# Estimates from a network trained on simulations for materials that may not exist (not first-principles results)

Crystal, Symmetry, Case, Functional, Remark, Result
SrS(100) [Fm-3m] with a TiB2(0001) [P6/mmm] overlayer, -, -, ML-r2SCAN+rVV10 with HSE06 band edges, this method failed a lab check, electron barrier 0.3 eV
CrIn, Pm-3m, (110) surface, ML-r2SCAN+rVV10, -, surface energy 1.1 J/m²
Ti-ended 211 MAX-type Ti2SC(0001) covered by CoAl(110), -, -, ML-r2SCAN+rVV10, this method failed a lab check, work of separation 4.5 J/m²
"KNbO3(010) [Amm2]/RbH(110) [Fm-3m] interface, lattice match 2", -, -, ML-r2SCAN+rVV10, this method failed a lab check, work of separation 0.9 J/m²
Ga, I41/amd, dilute Ge solute, ML-r2SCAN, -, heat of solution from its element 0.5 eV
LaYO3/SrZr0.75Hf0.25O3 on a (001) BaZr0.25Ti0.75O3 substrate, -, -, an ML model of a dielectric-dependent hybrid + SOC, this method failed a lab check, electron barrier from the first layer into the second -1.4 eV
"melt-quenched amorphous Hf–In–Sc–O (17.5 at.% Hf, 14.6 at.% In, 4.4 at.% Sc and 63.5 at.% O)", -, -, ML-r2SCAN+rVV10, a learned potential made the glass, density 7.9 g/cm³
La0.5Bi0.5Al0.5Sc0.5O3/SrZr0.5Sn0.5O3 on a (001) SrTiO3 substrate, -, -, an ML model of a dielectric-dependent hybrid + SOC, this method failed a lab check, hole barrier from the first layer into the second 1.3 eV